A fitted model's guesses for known or invented materials (not calculations)

| Compound | Symmetry | Functional | Intraband plasma frequency [eV] |
|---|---|---|---|
| Hf4Ta2Sr3Ga3 | P-1 | ML-r²SCAN | 2.0 |